Values estimated by a neural network for known or invented materials

| formula | symmetry | method | lowest plasmon excitation energy [eV] |
|---|---|---|---|
| Y2Mg5Al | Amm2 | ML-r2SCAN | 12 |